Surrogate-model predictions

surrogate r²SCAN+rVV10 run on Cmcm LaRh(111) on Fm-3m Co2FeGa(100) finished: work of interfacial separation = 3.02 J/m2
surrogate r²SCAN+rVV10 run on Fe(110) on NiSi(011) (MnP structure) (remark: this method has passed no lab check, and failed one on pairs that react) finished: work of separation (WoS) = 3.91 J/m2
surrogate r²SCAN+rVV10 run on I4/mmm Dy2O2Te(103) on F-43m ZnTe(110) finished: work of interfacial separation = 0.5 J/m2
surrogate r²SCAN+rVV10 run on FeB (110)/Sr₂TiO₄ (001) (remark: this method failed a lab check: work of separation) finished: work of interfacial separation = 1.39 J/m2